Surrogate-model predictions (not simulated directly):

1. monoclinic Ga3SeO2 (20-1) surface (space group C2/m): ML-r²SCAN+rVV10 ionization energy 5.80 eV